ML estimates for known or invented materials (not simulated directly):

KMnScF6 (P-31c)
functional: ML-r2SCAN+U shifted to the HSE06 gap
refractive index n (λ = 589 nm): 1.42

Cs2PbO2 (P-1)
functional: ML-r2SCAN+rVV10 shifted to the HSE06 gap
refractive index n (λ = 589 nm): 2.09

Cs3MnF5 (P4/mbm)
functional: ML-r2SCAN shifted to the HSE06 gap
refractive index n (λ = 589 nm): 1.53

Na2HBO2 (Cmc2_1)
functional: ML-r2SCAN shifted to the HSE06 gap
refractive index n (λ = 589 nm): 1.55

CoSbO4 (Cmmm)
functional: ML-r2SCAN+U shifted to the HSE06 gap
refractive index n (λ = 589 nm): 2.26

AgYBr4 (P2/m)
functional: ML-r2SCAN+rVV10 shifted to the HSE06 gap
refractive index n (λ = 589 nm): 2.00

Rb3La2BiTe6 (C2/m)
functional: ML-r2SCAN shifted to the HSE06 gap + spin-orbit coupling
refractive index n (λ = 589 nm): 3.36

GdTeF (P4/nmm)
functional: ML-r2SCAN shifted to the HSE06 gap
refractive index n (λ = 589 nm): 3.14

SrAl2O2Se2 (Cccm)
functional: ML-r2SCAN+rVV10 shifted to the HSE06 gap
refractive index n (λ = 589 nm): 2.08

C7H7BrI2O (P21)
functional: ML-r2SCAN+rVV10 shifted to the HSE06 gap
refractive index n (λ = 589 nm): 1.99

Na2UO2F4 (C2/m)
functional: ML-r2SCAN shifted to the HSE06 gap
refractive index n (λ = 589 nm): 1.57

GeW2O7 (C2)
functional: ML-r2SCAN+U shifted to the HSE06 gap
refractive index n (λ = 589 nm): 2.65

Cs2SrPbCl6 (Fm-3m)
functional: ML-r2SCAN shifted to the HSE06 gap + spin-orbit coupling
refractive index n (λ = 589 nm): 1.77

BiScO3 (Pcca)
functional: ML-r2SCAN shifted to the HSE06 gap
refractive index n (λ = 589 nm): 2.24

TlOsBr6 (R-3m)
functional: ML-r2SCAN+rVV10 shifted to the HSE06 gap
refractive index n (λ = 589 nm): 2.58

Mg2GaNbN4 (Pmn21)
functional: ML-r2SCAN shifted to the HSE06 gap
refractive index n (λ = 589 nm): 2.35

W4Br12N3F (P-1)
functional: ML-r2SCAN+U+rVV10 shifted to the HSE06 gap
refractive index n (λ = 589 nm): 2.84

Ca6ZnNb2O12 (C2/m)
functional: ML-r2SCAN shifted to the HSE06 gap
refractive index n (λ = 589 nm): 2.05

AuAlBr6 (C2/m)
functional: ML-r2SCAN+rVV10 shifted to the HSE06 gap
refractive index n (λ = 589 nm): 2.60

Na6NCl3 (P2_1/c)
functional: ML-r2SCAN shifted to the HSE06 gap
refractive index n (λ = 589 nm): 1.83

Mn2InUO6 (R3)
functional: ML-r2SCAN+U shifted to the HSE06 gap
refractive index n (λ = 589 nm): 2.22

Bi3GaO6 (R-3)
functional: an ML model of an independent-particle absorption spectrum (r2SCAN+rVV10, shifted to HSE06's gap)
refractive index n (λ = 589 nm): 2.44

Bi2MgCrO6 (R3)
functional: ML-r2SCAN shifted to the HSE06 gap
refractive index n (λ = 589 nm): 2.53

V3(O2)F13 (C2)
functional: ML-r2SCAN+U shifted to the HSE06 gap
refractive index n (λ = 589 nm): 1.73